To the reader: each result here is what a machine-learned model estimates the named functional would give, not a calculation or measurement. Some random noise has been added.

In this work, the interfacial dopant segregation energy for N occupying one Si site where ZrRh3 (relaxed from COD 1539035) meets Si(001) (remark: an idealized interface) at the ML-estimated r2SCAN level is about -2.34 eV.
The value we adopt for the ML-estimated r2SCAN segregation energy (final minus initial energy as the dopant leaves the semiconductor interior for the best interface site) of the BaGe (relaxed from COD 2311050)/Si(001) heterointerface hosting a single Sb atom replacing Si (remark: an idealized interface) is about -0.9 eV.
Property: bulk-to-interface segregation energy; system: B on a host lattice site at the interface of Ge(001) with an overlayer of amorphous Tm0.9Zn0.1O1.45 (remark: an idealized interface; a learned potential made the glass); ML-estimated r2SCAN value: -3.6 eV.
Our ML-estimated r2SCAN estimate of the best-site segregation energy for the amorphous Zr0.7La0.3O1.85/Si(001) interface with a single Sn atom replacing Si (remark: an idealized interface; a learned potential made the glass) is 0.1 eV.
The ML-estimated r2SCAN value of the interface segregation energy for Zn substituting for Si located at the SiGe(001)/Ni3Ge (Cu3Au type) boundary (remark: an idealized interface) is -1.1 eV.
ML-estimated r2SCAN predicts the interfacial dopant segregation energy for substitutional Sb where amorphous Al0.6Si0.4O1.7 meets Si(001) (remark: an idealized interface; a learned potential made the glass) to be about -0.03 eV.
We report the ML-estimated r2SCAN segregation energy (minimum dopant energy over interface sites minus its energy within the semiconductor) for one Be atom in place of a host Ge atom placed at the HfW2-on-Ge(001) interface (remark: an idealized interface) as -1.3 eV.
Estimated dopant segregation energy (best interface site relative to the semiconductor interior, negative if the interface is preferred) for one Au atom in an interstitial position at the interface between Tl (hcp) and SiGe(001) (remark: an idealized interface) (ML-estimated r2SCAN): -3.0 eV.
